# Approximate values from a learned model for possibly hypothetical materials (not calculations)

[ML-r²SCAN] tetragonal Sc₄Ti₂Mn₅Si₈ (I4/mcm), neutral Ti monovacancy, under titanium-rich conditions: formation enthalpy = 3.10 eV